Approximate values from a learned model for real and hypothetical materials (not first-principles results):

tetragonal AlGaGe [P4/nmm, No. 129] / ML-DFT-PBEsol / bulk resistivity at room temperature: 12.5 micro-ohm cm
Gd6Al9SiO23N [C2], at 300 K / ML-DFT-r2SCAN / isotope-pure lattice thermal conductivity (LTC): 3.3 W m⁻¹ K⁻¹
fcc Ag, dilute Ga impurity / ML-DFT-r2SCAN / enthalpy of dissolution of the solute from its elemental form: -0.03 eV
Mo3Cu3N [Fd-3m], (311) surface / ML-DFT-r2SCAN / E_surf: 2.47 J m-2